ML estimates for possibly hypothetical materials

With ML-r²SCAN+rVV10, we obtain for the (011) surface of RbSeS4 (P-1) a γ_surf of 0.19 J/m^2.